Machine-learning estimates, not calculations

With ML-predicted r2SCAN+rVV10, we obtain for β-ZrMo2O8 (20-1)/trigonal HfSe2 (0001) a work of separation of 0.2 J/m².
Calculations on a film of TiN (001) on Mo2B (101) (CuAl2 type) with ML-predicted r2SCAN+rVV10 (remark: this method has passed no lab check, and failed one on pairs that react) yield a work of separation of 2.6 J/m².
With ML-predicted r2SCAN+rVV10, we obtain for cubic ScPt (110)/orthorhombic PtSi (101) a work of separation of 2.95 J/m².
Calculations on fcc Au (100)/cubic Ni3Ge (110) with ML-predicted r2SCAN+rVV10 yield a work of separation of 3.3 J/m².